Machine-learning estimates, not calculations

The nearest-neighbour configuration of Ag on the Hf sublattice and Sr at a site normally held by Hf in polar orthorhombic HfO2 was studied in ML-HSE06 (remark: shallow levels aren't counted), where its -3/-4 charge-state transition energy above the VBM equals 2.19 eV.